Learned estimates of DFT results for real and hypothetical materials (not simulated directly).

the bcc Nb(100)/cubic Li2Se(110) interface, fit 3 was studied in ML-r²SCAN+rVV10 (remark: this method failed a lab check), where its work of separation W_sep equals 1.1 J/m².
Within ML-r2SCAN, Ga13 Sr1 (Fm-3c) is found to have a plasma energy ħω_p of 3.9 eV.
A lanthanum-on-sulfur substitution in Ge3 S12 Y4 (R3c) (defect formation energy minimized over growth conditions) was studied in ML-r²SCAN+rVV10 with HSE06 band edges (remark: further charges may be stable), where its defect formation energy E^f for a mid-gap Fermi level equals 3.4 eV.
IrCo on amorphous HfO2 was studied in ML-r2SCAN (remark: a learned potential made the glass), where its unrelaxed work of separation equals 2.2 J/m².